Properties predicted by machine learning

At the ML-r2SCAN level, yttrium zirconium fluoride (YZr2F11) [Ibam, no. 72] shows an energy of formation of -3.92 eV/atom.

At the ML-r2SCAN level, Ba3SrNi2W2O12 (11-20) [R3m, no. 160] shows a surface energy of 1.06 J/m2.

According to ML-PBEsol, niobium carbide (Nb4C3) [C2/m, no. 12] has a bulk modulus of 257 GPa.

At the ML-r2SCAN level, a-Mg-Al-O-N (cation ratio Mg:Al = 76:24, N/(N+O) = 0.26) (remark: a learned potential made the glass) shows a formation energy of -2.27 eV/atom.

According to ML-r2SCAN, lithium strontium chromium selenide (Li2SrCr2Se5) [R3, no. 146] (remark: without LO-TO splitting) has a top optical phonon of 338 cm-1.

According to ML-r2SCAN, a neutral nickel vacancy (V_Ni) in NiGeO3 [C2/c, no. 15] (Ni-rich growth conditions) has a defect formation energy of 4.80 eV.

According to ML-PBEsol, Zn7Ir intermetallic [Im-3m, no. 229] has a phonon-limited resistivity at 300 K of 14.5 μΩ cm.

At the ML model of the study of adsorption in HSE06+D4 (starting from r2SCAN's structures) level, the (11-26) surface of ZrWC2 [R-3m] shows an adsorption energy of OH by HSE06+D4 of -1.19 eV.